Machine-learning estimates, not calculations

{"formula": "Cr(110) on HfSiO4(100) (zircon structure)", "xc": "ML-r²SCAN+rVV10", "remark": "this method failed a lab check: a work of adhesion's change between two substrates", "work of separation [J/m²]": 1.3}
{"formula": "Rh(100) deposited on LaRh(001)", "xc": "ML-r²SCAN+rVV10", "work of separation [J/m²]": 3.81}
{"formula": "P63/mmc Cr2AlC(0001) on P-3m1 MgBe2N2(0001)", "xc": "ML-r²SCAN+rVV10", "remark": "this method failed a lab check: work of separation", "work of separation [J/m²]": 3.88}
{"formula": "Pm-3n Nb3Ge(111) on P63mc CdSe(10-10)", "xc": "ML-r²SCAN+rVV10", "remark": "this method failed a lab check: work of separation", "work of separation [J/m²]": 1.73}
{"formula": "Ia-3 La2O3(110) on Pnma SrHfO3(001)", "xc": "ML-r²SCAN+rVV10", "work of separation [J/m²]": 1.64}
{"formula": "Sb(01-15) deposited on Ru(10-11)", "xc": "ML-r²SCAN+rVV10", "work of separation [J/m²]": 2.83}
{"formula": "Zr2Ni(110) deposited on Mo2C(010)", "xc": "ML-r²SCAN+rVV10", "work of separation [J/m²]": 4.71}
{"formula": "I-42d MgGeAs2(100) on P63/mmc GaS(0001)", "xc": "ML-r²SCAN+rVV10", "work of separation [J/m²]": 0.26}
{"formula": "LiPb(01-12) deposited on Co2Si(100)", "xc": "ML-r²SCAN+rVV10", "work of separation [J/m²]": 2.29}
{"formula": "Lu(10-10) deposited on NbGa3(112)", "xc": "ML-r²SCAN+rVV10", "work of separation [J/m²]": 3.07}
{"formula": "Fm-3m NbC(100) on Pm-3m TmIn3(111)", "xc": "ML-r²SCAN+rVV10", "work of separation [J/m²]": 1.64}
{"formula": "Pm-3m Ni3Si(111) on F-43m GaSb(111)A", "xc": "ML-r²SCAN+rVV10", "remark": "this method failed a lab check: work of separation", "work of separation [J/m²]": 1.95}
{"formula": "Nb3Pt(110) deposited on Nb5Se4(110)", "xc": "ML-r²SCAN+rVV10", "work of separation [J/m²]": 2.87}
{"formula": "BeSe(110) deposited on cubic ZnS(100)", "xc": "ML-r²SCAN+rVV10", "work of separation [J/m²]": 0.94}
{"formula": "ScPd3(110) deposited on InGaP2(112) [zincblende (110)]", "xc": "ML-r²SCAN+rVV10", "remark": "this method failed a lab check: work of separation", "work of separation [J/m²]": 2.42}
{"formula": "HfTe2(0001) deposited on TiO(001)", "xc": "ML-r²SCAN+rVV10", "work of separation [J/m²]": 1.08}
{"formula": "LaB6(111) deposited on Cu3Ge(100)", "xc": "ML-r²SCAN+rVV10", "work of separation [J/m²]": 1.69}
{"formula": "Cu3PSe4(010) deposited on Cs2ZrCl6(111)", "xc": "ML-r²SCAN+rVV10", "work of separation [J/m²]": 0.23}
{"formula": "NiB(010) deposited on LiPd(10-10)", "xc": "ML-r²SCAN+rVV10", "work of separation [J/m²]": 2.98}
{"formula": "ZrIr3(100) deposited on Ca2Si(001)", "xc": "ML-r²SCAN+rVV10", "remark": "this method failed a lab check: work of separation", "work of separation [J/m²]": 3.71}
{"formula": "Th(110) deposited on TaNi3(010)", "xc": "ML-r²SCAN+rVV10", "work of separation [J/m²]": 4.27}
{"formula": "Ca(111) deposited on Rh2P(111)", "xc": "ML-r²SCAN+rVV10", "work of separation [J/m²]": 2.89}
{"formula": "BeSe(111)A deposited on SrCuAs(0001)", "xc": "ML-r²SCAN+rVV10", "work of separation [J/m²]": 0.85}
{"formula": "TaIr3(100) deposited on ZrSe3(001)", "xc": "ML-r²SCAN+rVV10", "remark": "this method failed a lab check: work of separation", "work of separation [J/m²]": 2.23}
{"formula": "Mo3Te4(01-12) deposited on Sr3SiO(100)", "xc": "ML-r²SCAN+rVV10", "remark": "this method failed a lab check: work of separation", "work of separation [J/m²]": 1.23}
{"formula": "PtSn2(110) deposited on SiC2N4(100)", "xc": "ML-r²SCAN+rVV10", "remark": "this method failed a lab check: work of separation", "work of separation [J/m²]": 0.59}
{"formula": "AuBr(001) deposited on rhombohedral BaTiO3(11-20)", "xc": "ML-r²SCAN+rVV10", "work of separation [J/m²]": 0.27}
{"formula": "P3121 Te(10-10) on Fm-3m PbS(100)", "xc": "ML-r²SCAN+rVV10", "work of separation [J/m²]": 0.33}
{"formula": "RbN3(101) deposited on SnO2(100)", "xc": "ML-r²SCAN+rVV10", "work of separation [J/m²]": 0.68}
{"formula": "NbAs(001) deposited on TiSi2(010) (Cmcm)", "xc": "ML-r²SCAN+rVV10", "work of separation [J/m²]": 5.56}
{"formula": "I-42d CuAlS2(110) on P63/mmc MoTe2(0001)", "xc": "ML-r²SCAN+rVV10", "work of separation [J/m²]": 0.26}
{"formula": "Pd2B(101) deposited on NaHF2(01-12)", "xc": "ML-r²SCAN+rVV10", "remark": "this method failed a lab check: work of separation", "work of separation [J/m²]": 0.38}